Estimates, from a fitted model

# ML-estimated mean atomic volume [Å^3]; ML-estimated formation enthalpy [eV/atom]
DyScNi₁₁ = 12.91 -0.31
CsAg₃As₄H₆O₁₅ = 13.32 -1.2
YbGe₃Ni = 17.76 -0.54
hexagonal Na₂.₈₈K₀.₁₂As [No. 194] = 25.7 -0.53
NaTa₃O₅ = 11.93 -2.6
Ba3Zr2Si2 = 31.4 -0.47
BiMoO₃ = 12.96 -1.6
Er0.9La0.1Cr0.87Bi0.13O3 = 11.43 -3.1
C₂H₇O₄Tm₄SCl = 11.84 -1.8
ordered ScTe₀.₅S₀.₅ = 20.8 -1.7
Ag₂TiBr₆ = 28.1 -1.0
SrCa₄Co₂N₄ = 18.63 -0.8
tetragonal ZnCo₃ [No. 140] = 11.78 -0.06
ZrAs₂N₂O₈ = 15.50 -1.6
Rb₂Nd₂Ti₃Se₁₀ = 27.3 -1.6
NaCaCu₃O₈ = 12.67 -1.1
Sr₆Ga₃Ag₂Sb₃Se₁₆ = 26.4 -1.2
LiMnO(VO₄) = 10.96 -2.2
SmRhSe [Pnma] = 20.0 -1.3
H₆Si₇SeBr₂O₃ = 18.38 -0.71
SrBi₂ = 33.4 -0.67
hexagonal Gd₀.₉Mn₀.₁ [No. 194] = 31.4 -0.09
TaSi₂S₂N₃ = 15.89 -1.1
KCl₀.₉I₀.₁ = 32.7 -2.2